Estimates for ideal, clean interfaces

| crystal | functional | remark | result |
|---|---|---|---|
| Fm-3m Ir(110)/I-42d AgInS2(110) interface | ML-r2SCAN+rVV10 | this method failed a lab check: work of separation | ideal work of separation (W_sep) 2.44 J/m² |
| C2/m NbTe2(20-1)/Pmmn TaNi3(010) interface | ML-r2SCAN+rVV10 | - | ideal work of separation (W_sep) 2.2 J/m² |
| P-4m2 InGaP2(112) [zincblende (110)]/P-4m2 AlInAs2(100) [zincblende (110)] interface | ML-r2SCAN+rVV10 | - | ideal work of separation (W_sep) 1.8 J/m² |
| Pm-3m NiAl(110) on Pnma SrIn2O4(100) | ML-r2SCAN+rVV10 | this method failed a lab check: work of separation | ideal work of separation (W_sep) 2.24 J/m² |
| Im-3m W(110)/R-3m Sr2NI(10-14) interface | ML-r2SCAN+rVV10 | this method failed a lab check: work of separation | ideal work of separation (W_sep) 1.15 J/m² |
| Rh(111) coating on SiC(10−10) (4H type) | ML-r2SCAN+rVV10 | this method failed its lab check | separation work 3.79 J/m² |
| Pnma SrZrO3(001)/P6_3/mmc SrCuAs(10-12) interface | ML-r2SCAN+rVV10 | - | ideal work of separation (W_sep) 1.37 J/m² |
| Fm-3m Pt(100)/P2_1/m ZrTe3(001) interface | ML-r2SCAN+rVV10 | - | ideal work of separation (W_sep) 1.87 J/m² |
| P6_3/mcm Nb5N6(10-10)/Pnma Sr2Sn(100) interface | ML-r2SCAN+rVV10 | this method failed a lab check: work of separation | ideal work of separation (W_sep) 2.42 J/m² |
| CuPd(110) on TiSi2(001) (C54 structure) | ML-r2SCAN+rVV10 | this method has passed no lab check, and failed one on pairs that react | separation work 3.77 J/m² |
| Pm-3m VRh3(111)/R-3m Th3N4(0001) interface | ML-r2SCAN+rVV10 | this method failed a lab check: work of separation | ideal work of separation (W_sep) 2.24 J/m² |
| Fm-3m Fe3Si(110) on R3c BiFeO3(11-20) | ML-r2SCAN+rVV10 | this method failed a lab check: work of separation | ideal work of separation (W_sep) 2.09 J/m² |
| Tl(0001) coating on MnP-type PtSi(111) | ML-r2SCAN+rVV10 | this method has passed no lab check, and failed one on pairs that react | separation work 1.44 J/m² |
| Pnma LaYO3(110) on P63/mmc InSe(0001) | ML-r2SCAN+rVV10 | - | ideal work of separation (W_sep) 0.29 J/m² |
| Fm-3m Co(111)/P2/c ScNbO4(010) interface | ML-r2SCAN+rVV10 | this method failed a lab check: work of separation | ideal work of separation (W_sep) 1.11 J/m² |
| Pm-3m TbHg(110)/P6/mmm TaB2(10-12) interface | ML-r2SCAN+rVV10 | - | ideal work of separation (W_sep) 3.07 J/m² |